Estimates, from a fitted model

# ML-estimated optical dielectric constant; ML-estimated formation enthalpy [eV atom⁻¹]; ML-estimated bandgap [eV]
Ca3.75Ba0.25As2O, 6.9, -1.87, 1.68
Gd2O9Te3, 4.42, -2.18, 3.89
KCaBr3, 2.79, -2.27, 6.34
GeNBr, 4.05, -0.40, 3.71
TlAgS2, 7.9, -0.19, 1.31
BaTb2Te3.95O0.05, 7.7, -1.77, 1.38
AlSe, 6.3, -0.98, 2.32
cubic TmAg3O3 (I-43m, No. 217), 5.5, -1.48, 2.02
SnC2O2N2, 3.21, -0.51, 3.82
orthorhombic Ta1.96Bi0.04NiS5 (Cmcm, No. 63), 20.8, -0.99, 0.29
CdBr, 4.70, -0.80, 2.69
Pb1.83Mg0.3Nb1.7O6.39, 5.7, -2.31, 3.54
Pr6Hf2Zr6Se2S23, 8.1, -2.02, 1.46
CaMg2P2, 7.1, -1.12, 2.15
MgSnAs2, 9.4, -0.37, 1.11
Y4CoPO9, 3.54, -3.36, 3.19
Ce3Mg0.01Ga1.6Fe0.09S7, 5.8, -1.92, 2.16
ScSbTeSe2, 13.6, -0.95, 0.65
Mg0.93Fe0.07O, 3.09, -2.98, 4.60
K4SnFeMoO8, 3.60, -1.99, 1.74
Cu2ZnSnS0.52Se3.48, 8.7, -0.49, 1.08
Si0.02Ge0.98, 16.0, -0.03, 0.74
Ge2In2Te4Se, 17.6, -0.33, 0.84
P3I7, 6.5, -0.11, 2.42